Estimates only: a machine-learned model predicted what each named method would give, and no value below is a calculation or measurement. Some random noise has been added.

With surrogate HSE06, the overall binding energy for a monovacancy with one Bi and one Mg substituted in its first shell in Si (Fd-3m) (remark: all defects neutral) is 4.5 eV.
The neutral-pair binding energy for interstitial Al in the first coordination shell of Na on the Si sublattice in SiGe (F-43m), according to surrogate HSE06, is about 4.52 eV.
For a complex of one vanadium atom in an interstitial position and Mg occupying one Ge site at nearest-neighbour separation in germanium, surrogate HSE06 gives the neutral-pair binding energy as about 2.3 eV.
Surrogate HSE06 puts the neutral-pair binding energy for a defect pair in SiGe, ordered as zinc blende (the real alloy is random) with a single B atom replacing Si next to one Sr atom in place of a host Si atom at 0.9 eV.
The surrogate HSE06 value of the vacancy-dopant cluster binding energy (amount by which the neutral cluster lies below all its isolated neutral parts) for a vacancy whose nearest neighbours include one Mg and three C in Ge is 3.0 eV.
The pair dissociation energy (energy needed to split the neutral pair into isolated neutral defects) that surrogate HSE06 assigns to the Al interstitial as a nearest neighbour of Zr on a host lattice site in germanium is 3.2 eV.
For a vacancy decorated with one N on adjacent substitutional sites in Si after capturing interstitial Zr, the interstitial trapping energy (energy before capture minus energy after, neutral charge states throughout) at the surrogate HSE06 level of theory is 4.0 eV.
The surrogate HSE06 number for the trapping energy (energy released when the neutral cluster binds one more neutral interstitial) of a vacancy decorated with three Al on adjacent substitutional sites in Ge after capturing interstitial Al is 3.4 eV.
[surrogate HSE06] The pairwise binding energy for a single Fe interstitial and the vanadium-on-Ge substitution in adjacent positions in the SiGe (F-43m) lattice (remark: all defects neutral) is 1.48 eV.
For the Hf_Ge substitutional defect and the O_Ge substitutional defect on neighbouring sites in germanium, we find the surrogate HSE06 defect binding energy (pair and separate parts all uncharged, positive means bound) to be about 3.4 eV.
Within the surrogate HSE06 approximation, the total binding energy (energy released on assembling the neutral cluster from isolated neutral defects) for a complex of one vacancy and one P and one Sn on adjoining lattice sites in Ge (Fd-3m) takes the value 1.74 eV.
